Values estimated by a neural network for materials that may not exist (not calculations).

## calcium manganese rhodium arsenide (CaMnRhAs₂) in I4̄m2, no. 119
ML-DFT-r2SCAN results
plasma frequency: 2.5 eV

## La2Rh4PdSb3 in P-4m2
ML-r2SCAN+rVV10 results
plasma frequency: 2.8 eV